Estimates, from a fitted model

Specification: ML-estimated formation enthalpy of U2O3, -3.4 eV/atom